Estimates, from a fitted model

Columns: ML-estimated total thermal conductivity [W/(m K)]; ML-estimated formation enthalpy [eV/at.]; ML-estimated Debye temperature [K]; ML-estimated volume per atom [Å³ per atom]; ML-estimated bulk modulus [GPa]
Ag3B7Y: 25.9, -0.21, 560, 10.91, 161
BeSnSb2: 8.5, -0.01, 280, 27.3, 55
GeNiSb: 26.7, -0.24, 320, 17.68, 111
Pnma BaYb2S4: 1.40, -2.3, 250, 24.6, 63
AsBeK: 10.8, -0.50, 350, 22.8, 38.1
CoSn3: 14.2, -0.11, 270, 20.8, 89
Sr0.25Ba0.75O: 1.56, -2.9, 310, 20.1, 79
Cd2O4Pt: 4.44, -1.1, 310, 12.35, 171
NiTa2Te6: 2.45, -0.37, 160, 26.0, 36.6
Al0.06B0.94N: 63, -1.3, 1300, 8.19, 220
CrPZr: 7.3, -1.0, 500, 14.87, 165
BaGa4Se6.95S0.05: 0.61, -1.1, 220, 26.0, 40.3
ZnSnO2: 3.64, -1.5, 280, 15.39, 57
O12Pr3Y5: 3.51, -3.9, 430, 15.24, 145
Al5SbSe9: 0.99, -0.9, 220, 26.0, 27.4
AgI0.96Br0.04: 0.242, -0.31, 100, 33.2, 25.0